{"compound": "Hf3Ga4", "space_group": "Cmcm", "method": "ML-r2SCAN meta-GGA", "plasma energy ħω_p [eV]": 3.27}
{"compound": "Hf4ZnCu5", "space_group": "P4/mmm", "method": "ML-r2SCAN meta-GGA", "plasma energy ħω_p [eV]": 3.85}
{"compound": "CaLaPd2Pt6B2", "space_group": "P6/mmm", "method": "ML-r2SCAN meta-GGA", "plasma energy ħω_p [eV]": 3.80}
{"compound": "Ta2Ag2Al2C", "space_group": "P-3m1", "method": "ML-r2SCAN meta-GGA", "plasma energy ħω_p [eV]": 4.45}
{"compound": "Cr3Fe5W", "space_group": "Fmm2", "method": "ML-r2SCAN meta-GGA", "plasma energy ħω_p [eV]": 2.73}
{"compound": "Pd3Zr2Al", "space_group": "Amm2", "method": "ML-r2SCAN meta-GGA", "plasma energy ħω_p [eV]": 3.17}
{"compound": "Y12ScPd10Au3", "space_group": "Pmm2", "method": "ML-r2SCAN meta-GGA", "plasma energy ħω_p [eV]": 3.74}
{"compound": "Ca2Si3PtGe4", "space_group": "P-1", "method": "ML-r2SCAN meta-GGA", "plasma energy ħω_p [eV]": 3.84}
{"compound": "Zn2Ni3CuAs4", "space_group": "P-4m2", "method": "ML-r2SCAN meta-GGA", "plasma energy ħω_p [eV]": 4.49}
{"compound": "CaAlP7Ir12", "space_group": "P-31m", "method": "ML-r2SCAN meta-GGA", "plasma energy ħω_p [eV]": 3.01}
{"compound": "LaMg9Hf3", "space_group": "C2/m", "method": "ML-r2SCAN meta-GGA", "plasma energy ħω_p [eV]": 2.67}
{"compound": "Zr2Cr2As2N", "space_group": "C2/m", "method": "ML-r2SCAN meta-GGA", "plasma energy ħω_p [eV]": 2.18}
{"compound": "TiSiSn", "space_group": "C2/m", "method": "ML-r2SCAN meta-GGA", "plasma energy ħω_p [eV]": 4.04}
{"compound": "Mn3AuRh12", "space_group": "P4/mmm", "method": "ML-r2SCAN meta-GGA", "plasma energy ħω_p [eV]": 4.46}
{"compound": "Ba5Si3F", "space_group": "I4/mcm", "method": "ML-r2SCAN meta-GGA", "plasma energy ħω_p [eV]": 1.24}
{"compound": "La2Ru5N12", "space_group": "R-3m", "method": "ML-r2SCAN meta-GGA", "plasma energy ħω_p [eV]": 2.11}
{"compound": "Ca28Al5Sn35Ir4", "space_group": "C2/m", "method": "ML-r2SCAN meta-GGA", "plasma energy ħω_p [eV]": 1.75}
{"compound": "Pd4OZn3", "space_group": "P4/mmm", "method": "ML-r2SCAN meta-GGA", "plasma energy ħω_p [eV]": 4.28}
{"compound": "CoRuP", "space_group": "P4/nmm", "method": "ML-r2SCAN meta-GGA", "plasma energy ħω_p [eV]": 2.61}
{"compound": "Ti2CrFeNi2Ge2", "space_group": "I-4m2", "method": "ML-r2SCAN meta-GGA", "plasma energy ħω_p [eV]": 2.14}
{"compound": "La5PbSe4", "space_group": "I4/m", "method": "ML-r2SCAN meta-GGA", "plasma energy ħω_p [eV]": 3.58}
{"compound": "Sc2Tc3Ga", "space_group": "P63/mmc", "method": "ML-r2SCAN meta-GGA", "plasma energy ħω_p [eV]": 3.80}
{"compound": "Ca2HfRh5Si2", "space_group": "P4/mbm", "method": "ML-r2SCAN meta-GGA", "plasma energy ħω_p [eV]": 3.45}
{"compound": "Ba4PtZn3", "space_group": "Pmm2", "method": "ML-r2SCAN meta-GGA", "plasma energy ħω_p [eV]": 2.75}